La4Sc3Al3Ga3Pt (space group Cmcm) / ML-DFT-r2SCAN / permittivity at 633 nm (ε2) 20.7
intermetallic SrRuGa2 (space group No. 166) / ML-DFT-r2SCAN / permittivity at 633 nm (ε2) 13.5